Estimates for ideal, clean interfaces

ML-r2SCAN+rVV10 run on Ir(111) on Mo2C(111) (remark: this method has passed no lab check, and failed one on pairs that react) finished: work of separation = 4.2 J/m²
ML-r2SCAN+rVV10 run on Ag(100) grown on SiC2N4(110) (remark: this method failed a lab check: work of separation) finished: work of separation = 0.4 J/m²